Na$_{4}$Zn$_{5}$Si$_{5}$Ag$_{6}$Te$_{20}$ (space group I$\bar{4}$2m) by ML-r2SCANh -> formation enthalpy -0.42 eV atom⁻¹
Co2N2Ge (space group P-3m1), N and Ge on each other's sites, charge: 0 by ML-r²SCAN -> site-exchange energy for two neighboring atoms 4.32 eV
Al$_{4}$ThS$_{8}$ (space group P2/m) by ML-r2SCAN+D4 -> predicted E$_{gap}$ 1.79 eV
Sr$_{3}$Ca$_{2}$Ge$_{2}$ (space group Immm), (011)-oriented surface by ML-r²SCAN -> work function φ 2.55 eV
HfIrIn (space group P$\bar{6}$2m), Ir–Hf antisite pair, charge: 0 by ML-r²SCAN -> site-exchange energy for two neighboring atoms 2.81 eV
VWO$_{5}$ (space group Pmn2$_{1}$), (001)-oriented surface by ML-r2SCAN+U+rVV10 -> γ$_{surf}$ 0.53 J/m2
amorphous Al-Ge-Ba-B-O (cation ratio Al:Ge:Ba:B = 57:26:14:3) by ML-r2SCAN+rVV10 (remark: a learned potential made the glass) -> mass density 3.81 g/cm^3
BiLu$_{0.25}$In$_{0.75}$O$_{3}$/Y$_{0.5}$La$_{0.5}$ScO$_{3}$ interface, pseudomorphic on Sr$_{0.5}$Pb$_{0.5}$Zr$_{0.25}$Ti$_{0.75}$O$_{3}$(001) by an ML model of a dielectric-dependent hybrid + SOC (remark: this method failed a lab check) -> valence band offset ΔE$_{v}$ (positive if lower in La$_{0.5}$Y$_{0.5}$ScO$_{3}$) 0.88 eV
CaZrO$_{3}$/KTaO$_{3}$ interface, pseudomorphic on SrTiO$_{3}$(001) by an ML model of a dielectric-dependent hybrid + SOC (remark: this method failed a lab check) -> valence band offset ΔE$_{v}$ (positive if lower in KTaO$_{3}$) -0.09 eV
β-Al1.5In0.25Ga0.25O3/β-Al0.75In0.25GaO3 on β-Al0.25Ga1.75O3(010) by an ML model of a dielectric-dependent hybrid + SOC (remark: this method failed a lab check) -> valence band offset ΔE$_{v}$ (positive if lower in β-Al$_{0.75}$In$_{0.25}$GaO$_{3}$) -0.21 eV
YPt3P (space group R3c) by ML-r²SCAN -> shear modulus 49 GPa
β-Al$_{1.25}$In$_{0.5}$Ga$_{0.25}$O$_{3}$/β-Ga$_{1.5}$Al$_{0.5}$O$_{3}$ interface, pseudomorphic on β-Al$_{0.5}$Ga$_{1.5}$O$_{3}$(010) by an ML model of a dielectric-dependent hybrid + SOC (remark: this method failed a lab check) -> valence band offset ΔE$_{v}$ (positive if lower in β-Al$_{0.5}$Ga$_{1.5}$O$_{3}$) -0.18 eV
K$_{2}$Ni$_{3}$Se$_{4}$ (space group Fddd), (011)-oriented surface, from the bulk band edges by ML-HSE -> VBM depth below vacuum 4.51 eV
YMnRhP$_{2}$ (space group I$\bar{4}$m2) by ML-r²SCAN -> bulk elastic modulus 134 GPa
mercury in palladium at 650 K by ML-r²SCAN -> GB segregation free energy -0.23 eV
Zr$_{5}$Ni$_{2}$Pt$_{3}$In$_{3}$Si$_{2}$ (space group C2), neutral In vacancy defect, indium chemical potential at its upper limit by ML-r²SCAN -> energy of formation 3.05 eV
MnFe$_{2}$O$_{4}$ (space group Fd$\bar{3}$m), (100)-oriented surface by ML-r2SCAN+U+rVV10 -> VBM depth below vacuum 5.11 eV
fcc Al, isolated Rh solute atom by ML-r²SCAN -> ΔH$_{sol}$ (elemental solute reference) -2.19 eV
Ba$_{2}$Mn$_{2}$OSe$_{2}$F$_{2}$ (space group I4/mmm), interstitial F (F$_\text{i}$) diffusion, ion charge: -1, path: the easiest by ML-HSE06 on a learned potential's paths -> E$_{mig}$ 0.29 eV
Ti$_{3}$Mo/a-Al$_{2}$O$_{3}$ interface by ML-r²SCAN (remark: a learned potential made the glass; this method failed a lab check) -> gate electrode EWF 3.72 eV
β-In0.25Ga1.75O3/β-Al0.75Ga1.25O3 on β-Al1.25In0.25Ga0.5O3(010) by an ML model of a dielectric-dependent hybrid + SOC (remark: this method failed a lab check) -> conduction band offset ΔE$_{c}$ (positive if lower in β-In$_{0.25}$Ga$_{1.75}$O$_{3}$) 1.08 eV
Ag$_{16}$Hg$_{7}$RhSi$_{8}$O$_{32}$ (space group Cmm2) by ML-r²SCAN -> formation enthalpy -1.21 eV atom⁻¹
Ca$_{5}$OS$_{4}$ (space group I$\bar{4}$), temperature: 300 by ML-r²SCAN -> isotope-pure κ$_{ph}$ at room temperature, averaged over directions (BTE, r2SCAN) 5.0 W m⁻¹ K⁻¹
rhombohedral Ga$_{7}$Te$_{10}$(01$\bar{1}$2)/TiSi$_{2}$(021) [Cmcm] interface, coincidence cell 3 by ML-r2SCAN+rVV10 (remark: this method failed a lab check) -> interfacial work of separation 0.96 J/m2
Sc$_{2}$VTiC$_{4}$ (space group P2/m) by ML-r²SCAN -> predicted E$_{gap}$ 0.00 eV
tetragonal MnGa(001)/tetragonal NbP(001) interface by ML-r2SCAN+rVV10 (remark: this method failed a lab check) -> interfacial work of separation 4.08 J/m2
Al0.6875Ga0.3125As0.375P0.625/Al0.25Ga0.75As0.8125P0.1875 on GaAs(001) by ML-HSE06 + SOC (remark: this method failed a lab check) -> valence band offset ΔE$_{v}$ (positive if lower in Al$_{0.25}$Ga$_{0.75}$As$_{0.8125}$P$_{0.1875}$) -0.39 eV
film of Fe(110) on LiTaO$_{3}$(11$\bar{2}$0) by ML-r2SCAN+rVV10 with HSE06 band edges -> E$_{c}$ − E$_{F}$ at the interface 1.28 eV
Rb$_{3}$AuSn$_{4}$ (space group Pmmn), (001)-oriented surface by ML-r²SCAN -> VBM depth below vacuum 2.34 eV
LaPd$_{3}$ contact on GaP(001) by ML-r²SCAN -> interfacial energy γ 0.12 J/m2
TlMn$_{4}$S$_{8}$ (space group R$\bar{3}$m) by ML-HSE -> predicted E$_{gap}$ 0.00 eV
Ca2YS3 (space group P-3m1) by ML-r2SCAN+rVV10 -> predicted E$_{gap}$ 0.00 eV